1. Au5Bi7 in No. 12: ML-DFT-r2SCAN ε″ (interband, 0.5 eV) 147
2. Rh9Sc2W in No. 123: ML-DFT-r2SCAN ε″ (interband, 0.5 eV) 58
3. AlCaMg3 in No. 11: ML-DFT-r2SCAN ε″ (interband, 0.5 eV) 71
4. La6InAl in P4/mmm: ML-DFT-r2SCAN ε″ (interband, 0.5 eV) 65